In place of calculations or measurements, all entries below give a machine-learned model's estimate of what the named method would yield. Some random noise has been added.

Note on an interface between PdSi and Ge(001) containing the Co_i defect (remark: an idealized interface): segregation energy per atom (most stable interface position minus a position inside the semiconductor) with surrogate r2SCAN is -2.74 eV.
When the Cu_i defect at the interface of amorphous HfSiO4 on Si(001) (remark: an idealized interface; a learned potential made the glass) is treated with surrogate r2SCAN, the segregation energy (minimum dopant energy over interface sites minus its energy within the semiconductor) is 0.1 eV.
System: the CaAg/Ge(001) interface with an extra Au atom between lattice sites (remark: an idealized interface); functional: surrogate r2SCAN; energy of segregation (dopant at the optimal interface site minus dopant in the semiconductor): about -3.21 eV.
As for the Be_Si substitutional defect at the junction of Ta5Si3 (relaxed from COD 1528331) and SiGe(001) (remark: an idealized interface), the dopant segregation energy (positive if the dopant prefers the semiconductor interior to every interface site) with surrogate r2SCAN comes out at -0.8 eV.
With surrogate r2SCAN, the segregation energy per atom (most stable interface position minus a position inside the semiconductor) for B on a host lattice site at the boundary between SiGe(110) and a film of ScIr (remark: an idealized interface) is -0.4 eV.
Here the interface segregation energy for Sb at a site normally held by Ge at the interface that Ge(001) forms with TaMoN (relaxed from COD 1525430) (remark: an idealized interface) is given by surrogate r2SCAN as about -0.9 eV.
With the surrogate r2SCAN functional, the segregation energy per dopant atom for an extra Nb atom between lattice sites at the buried interface of Mo-covered SiGe(110) (remark: an idealized interface) works out to about -3.1 eV.
The value we adopt for the surrogate r2SCAN segregation energy (best interface site versus semiconductor bulk, negative values favour pile-up) of Bi substituting for Si in the interfacial region of Ga/Si(110) (remark: an idealized interface) is -1.9 eV.
The entry for amorphous La0.6Sc0.4O1.5 on SiGe(001) with Sb at a site normally held by Si at the interface (remark: an idealized interface; a learned potential made the glass) records the surrogate r2SCAN best-site segregation energy (interface minus semiconductor interior) as -0.14 eV.
Q: What is the surrogate r2SCAN solute segregation energy (energy with the dopant at its preferred interface site less that with it in the semiconductor) for Al occupying one Si site where Ca2N (relaxed from COD 2200084) meets Si(111) (remark: an idealized interface)? A: -0.76 eV.
Going by surrogate r2SCAN, the dopant segregation energy for an extra Mn atom between lattice sites at the NiP/Si(110) interface (remark: an idealized interface) should be -2.1 eV.
The interface segregation energy (lowest-energy interface site minus semiconductor bulk site) that surrogate r2SCAN assigns to an interstitial O atom at an interface site in the amorphous In0.8Nb0.2O1.7/Si(001) stack (remark: an idealized interface; a learned potential made the glass) is -1.6 eV.
At the surrogate r2SCAN level, the interfacial dopant segregation energy for GdSi2 on Si(110) with Mg at a site normally held by Si at the interface (remark: an idealized interface) is about -3.2 eV.
